formula & space group & system & theory & remark & result \\
\hline
Cmcm CaAg(010) on Fm-3m MgO(100) & - & - & ML-r²SCAN+rVV10 with HSE06 band edges & this method failed a lab check & electron barrier height 1.92 eV \\
Pm$\bar{3}$m KZnF$_{3}$ (110)/C2/c PrNbO$_{4}$ (010) junction & - & - & ML-r²SCAN+rVV10 & this method failed a lab check & work of separation 1.00 J/m^2 \\
NaGa$_{2}$AsSe$_{2}$ & I$\bar{4}$m2 & neutral Se vacancy (V$_\text{Se}$), μ_Se at the Se-rich limit & ML-r2SCAN meta-GGA & - & energy of formation 3.00 eV \\
amorphous Si74La26 oxynitride with 21% N & - & - & ML-r²SCAN with HSE06's shift & a learned potential made the glass; this method failed a lab check & estimated band gap energy by the Tauc method 5.27 eV \\
Cs$_{4}$HClF$_{2}$ & P2/m & (11$\bar{1}$) facet, from the bulk band edges & ML-HSE06 hybrid DFT & - & E$_{vac}$ − E$_{VBM}$ 4.05 eV \\
Pb$_{3}$SnO$_{8}$ & Immm & (211) facet & ML-r2SCAN meta-GGA & - & specific surface energy 1.01 J/m^2 \\
Nb$_{2}$SiBAl$_{2}$ & P$\bar{4}$m2 & (001) facet & ML-r2SCAN meta-GGA & - & specific surface energy 1.63 J/m^2 \\
amorphous In51Y32Al17 oxide & - & - & ML-r²SCAN+rVV10 & a learned potential made the glass & ΔE$_{form}$ -2.68 eV atom⁻¹ \\
aluminum orthoarsenate & P3 & (10$\bar{1}$0) facet & ML-r2SCAN meta-GGA & - & E$_{vac}$ − E$_{VBM}$ 8.16 eV \\
amorphous Y55Si38Ti7 oxide & - & - & ML-r2SCAN meta-GGA & a learned potential made the glass & energy of formation per atom -3.44 eV atom⁻¹ \\
AgIrF6 & I-4m2 & - & ML-r2SCAN meta-GGA & - & effective hole mass 6.7 m0 \\
Zr$_{2}$SiN$_{4}$ & Fd$\bar{3}$m & neutral N vacancy (V$_\text{N}$), μ_N at the N-rich limit & ML-r2SCAN meta-GGA & - & energy of formation 1.74 eV \\
Pt$_{3}$Sn (111) deposited on MoB$_{2}$ (01$\bar{1}$2) (rhombohedral MoB$_{2}$ structure) & - & - & ML-r²SCAN+rVV10 & this method failed a lab check & work of separation 3.51 J/m^2 \\
non-crystalline As$_{30}$S$_{8}$Se$_{54}$Si$_{8}$ & - & - & an ML model of a learned potential & - & ρ$_{mass}$ 3.78 g/cm^3 \\
Zn$_{9}$Ra$_{8}$CuAl$_{18}$ & C2/m & - & ML-r2SCAN meta-GGA & - & bulk modulus K 45.9 GPa \\
Ca$_{2}$ZrBi$_{4}$PtS$_{12}$ & C2/c & neutral Zr vacancy (V$_\text{Zr}$), μ_Zr at the Zr-rich limit & ML-r2SCAN meta-GGA & - & energy of formation 7.50 eV \\
MgCd$_{3}$S$_{4}$ & Cmmm & - & ML-HSE06 hybrid DFT & - & high-frequency dielectric constant ε$_{∞}$ 6.51 \\
VGe$_{2}$/BeTe (110) interface & - & - & ML-r2SCAN meta-GGA & - & specific interface energy γ$_{i}$ 1.15 J/m^2 \\
RuGa/β-Ga$_{2}$O$_{3}$ (010) interface & - & - & ML-r²SCAN with HSE06 band edges & this method failed a lab check & electron barrier height 0.69 eV \\
Ca$_{6}$Bi$_{2}$AsP & P2$_{1}$/c & Nd substituting for Ca (Nd$_\text{Ca}$) & ML-HSE06 hybrid DFT & further charges may be stable; 4f levels left out & charge-state transition level (0/+) referenced to the VBM 1.38 eV \\
MgBe$_{6}$Ge$_{2}$S$_{8}$O$_{3}$ & Pmn2$_{1}$ & - & ML-r2SCAN meta-GGA & - & direction-averaged phonon thermal conductivity of the isotopically pure crystal at 300 K from the Boltzmann transport equation with r2SCAN 17.5 W m-1 K-1 \\
Ce (111) deposited on V-ended V$_{2}$AlC (0001) (211 MAX structure) & - & - & ML-r²SCAN+rVV10 & this method failed a lab check & work of separation 3.44 J/m^2 \\
RaLu$_{2}$Se$_{4}$ & Pnma & K substituting for Ra (K$_\text{Ra}$), in the growth environment that most promotes this defect & ML-r²SCAN with HSE06 band edges & further charges may be stable & defect formation enthalpy with the Fermi energy at midgap -0.40 eV \\
K$_{2}$Na$_{2}$CeTiO$_{6}$ & C2/m & - & ML-r2SCAN meta-GGA & - & high-frequency dielectric constant ε$_{∞}$ 3.58 \\
VP/InAlAs$_{2}$ (110) interface & - & - & ML-r2SCAN meta-GGA & - & specific interface energy γ$_{i}$ 1.51 J/m^2 \\
BeGaAsTe & I2$_{1}$2$_{1}$2$_{1}$ & (110) facet, from the bulk band edges & ML-r²SCAN+rVV10 & - & E$_{vac}$ − E$_{VBM}$ 5.19 eV \\
amorphous Ti48Hf48Mo4 oxide & - & - & ML-r²SCAN with HSE06's shift & a learned potential made the glass; this method failed a lab check & estimated band gap energy by the Tauc method 4.08 eV \\
K$_{2}$Cd$_{2}$Te$_{3}$ & P4$_{1}$2$_{1}$2 & - & ML-r2SCAN meta-GGA & - & r2SCAN electronic dielectric constant 5.76 \\
Hf$_{4}$TaIn$_{3}$ & I4/mmm & - & ML-r2SCAN meta-GGA & - & room-temperature resistivity 52 μΩ-cm \\
H$_{15}$C$_{6}$BrNCl & C2 & - & ML-r²SCAN+rVV10 & - & effective hole mass 8.9 m0 \\
non-crystalline Ga$_{0.2}$Se$_{0.8}$ & - & - & ML-r²SCAN+rVV10 & a learned potential made the glass & mass density ρ$_{m}$ 4.44 g/cm^3 \\
bilayer TaMoSe4 & - & - & ML-r²SCAN+rVV10 & this method failed a lab check & work of separation 0.368 J/m^2 \\